Machine-learning estimates:

When SrAl4Zn9Fe9Co9 in P-4 is calculated with ML-r2SCAN meta-GGA, the intraband plasma frequency is 3.52 eV. We ran ML-r2SCAN meta-GGA on MgCo2B2 in Fddd and found that its intraband plasma frequency is 1.51 eV. We ran ML-r2SCAN meta-GGA on tetragonal Ca6AgIn in I4/mmm, #139 and found that its intraband plasma frequency is 3.66 eV. We ran ML-r2SCAN meta-GGA on tetragonal YHfPtIr in P4/mbm, #127 and found that its intraband plasma frequency is 5.25 eV. We ran ML-r2SCAN meta-GGA on orthorhombic Y2Zn6GaAg2Ir2 in Pmmm, #47 and found that its intraband plasma frequency is 4.29 eV. We ran ML-r2SCAN meta-GGA on La2YZr3Ga12 in P4/mmm and found that its intraband plasma frequency is 4.03 eV. We ran ML-r2SCAN+rVV10 on Bi7Sb3TeP3 in I4/mmm and found that its intraband plasma frequency is 6.13 eV. When rhombohedral LuCo3Ni3B6Au in R-3m, #166 is calculated with ML-r2SCAN meta-GGA, the intraband plasma frequency is 2.80 eV. We ran ML-r2SCAN meta-GGA on orthorhombic Pr2Zn3 in Cmcm, #63 and found that its intraband plasma frequency is 3.15 eV. When hexagonal Co2OsGe4 in P-6, #174 is calculated with ML-r2SCAN meta-GGA, the intraband plasma frequency is 2.82 eV. We ran an ML model of the bands' velocities (r2SCAN, with PBEsol's spin-orbit correction) on tetragonal MgAu2SbTe4 in I-42m, #121 and found that its Drude plasma frequency calculated with r2SCAN is 2.31 eV. We ran ML-r2SCAN meta-GGA on hexagonal Ce5GeSb3 in P63/mcm, #193 and found that its intraband plasma frequency is 1.44 eV. We ran ML-r2SCAN meta-GGA on La2Ga2Ni2RhAu in R3m and found that its intraband plasma frequency is 4.04 eV. We ran ML-r2SCAN meta-GGA on YSc2Au4In in R-3m and found that its intraband plasma frequency is 3.77 eV. We ran ML-r2SCAN meta-GGA on tetragonal Ta2FePt9 in P4/mmm, #123 and found that its intraband plasma frequency is 2.01 eV. We ran ML-r2SCAN meta-GGA on Sr2RhAuP2 in P-6m2 and found that its intraband plasma frequency is 4.27 eV. We ran ML-r2SCAN+rVV10 on tetragonal CsK2Ag2Cl7 in I4/mmm, #139 and found that its intraband plasma frequency is 2.51 eV. When monoclinic Y2Mg4C3Se in P2/c, #13 is calculated with ML-r2SCAN meta-GGA, the intraband plasma frequency is 1.82 eV. We ran ML-r2SCAN meta-GGA on hexagonal LaRh3Pd2 in P6/mmm, #191 and found that its intraband plasma frequency is 4.73 eV. We ran ML-r2SCAN meta-GGA on orthorhombic Eu3Ir in Pnma, #62 and found that its intraband plasma frequency is 1.53 eV. We ran ML-r2SCAN meta-GGA on Sr3Pd2Au in P2/c and found that its intraband plasma frequency is 2.88 eV. When orthorhombic Co3Be2B in Cmcm, #63 is calculated with ML-r2SCAN meta-GGA, the intraband plasma frequency is 3.83 eV. We ran ML-r2SCAN meta-GGA on tetragonal ZrCo2MgAl4 in I4/mmm, #139 and found that its intraband plasma frequency is 3.03 eV. We ran ML-r2SCAN meta-GGA on rhombohedral ordered Mg0.5Zn0.5Cu2Ti in R-3m, #166 and found that its intraband plasma frequency is 3.57 eV. We ran ML-r2SCAN+rVV10 on orthorhombic Nb2Ge8Te7Se2S2 in Fmm2, #42 and found that its intraband plasma frequency is 0.97 eV. When orthorhombic cerium tritelluride in Cmcm, #63 is calculated with ML-r2SCAN+rVV10, from the Fermi surface, the average plasma frequency ωp is 4.80 eV. We ran ML-r2SCAN meta-GGA on tetragonal Mg2ZrPd in P4/nmm, #129 and found that its intraband plasma frequency is 4.47 eV. When TiNiAlZn in P-6 is calculated with ML-r2SCAN meta-GGA, the intraband plasma frequency is 2.86 eV. We ran ML-r2SCAN meta-GGA on cubic SrPt4In in F-43m, #216 and found that its intraband plasma frequency is 4.05 eV. We ran ML-r2SCAN meta-GGA on tetragonal Nb3Ge2Mo15W9 in I4/mmm, #139 and found that its intraband plasma frequency is 4.52 eV. We ran ML-r2SCAN meta-GGA on Co7Ge in Pbam and found that its intraband plasma frequency is 4.57 eV. We ran ML-r2SCAN+rVV10 on orthorhombic Ca4SbS2 in Cmcm, #63 and found that its intraband plasma frequency is 0.78 eV.